Surrogate-model predictions for known or invented materials (not simulated directly):

According to an ML model of a dielectric-dependent hybrid+SOC, the β-AlGaO₃/β-Ga₂O₃ heterojunction on a (010) β-Al₀.₅Ga₁.₅O₃ substrate (remark: this method failed a lab check) has an electron barrier from the first layer into the second of -1.1 eV. At the ML-r²SCANh level, Ho2O2(O2) (C2/m) (remark: without LO-TO splitting) shows a top optical phonon of 919 cm⁻¹. According to ML-r²SCAN, CuAg₂F₄ (P2/m, monoclinic) has a static permittivity of 9. At the ML-r²SCAN level, Ag3Cu2Al (P4/mmm) shows a bulk modulus of 121 GPa. At the ML-r²SCAN+U+rVV10 level, C₂H₉I₂NPbO₄ (P2₁, monoclinic) shows a bulk modulus of 20 GPa. At the ML-r²SCAN+rVV10 level, monolayer PdSe2 on Pb(111) shows a unrelaxed work of separation of 0.5 J/m². According to ML-r²SCAN, Y₃₆N₁₉ (C2/m, monoclinic) has an energy of formation of -1.3 eV per atom. At the ML-r²SCAN level, ZrLa₃Cs₃Se₄S₄ (P2₁2₁2, orthorhombic) shows an electronic permittivity by r2SCAN of 5.2. At the ML-r²SCAN+rVV10 level, Hg3In2Se6 (R3) shows a mean electron mass of 0.08 electron masses. At the ML-r²SCAN+rVV10 with HSE06 band edges level, Pnma GeS(001) on F-43m TiNiSn(110), fit 2 shows a valence offset (film less substrate) of -0.2 eV. According to ML-r²SCAN with HSE06 band edges, Ti incorporated on the Ta sublattice (Ti(Ta)) in TaCO₄ (Immm, orthorhombic) (remark: further charges may be stable) has a transition level above valence band (0/-1) of 1.3 eV. At the ML-r²SCAN+rVV10 level, C₇H₉CuIN (C2/c, monoclinic) shows a hole mass of 6 m_e.